Machine-learning estimates, not calculations

When a titanium–strontium defect pair (Ti(Hf)–Sr(Hf)) in ordered Hf0.5Zr0.5O2 in Pc, No. 7 (ordered alloy phase) is calculated with ML-predicted HSE06 hybrid DFT (remark: shallow levels aren't counted), the (-2/-3) charge transition level above the VBM is 4.21 eV.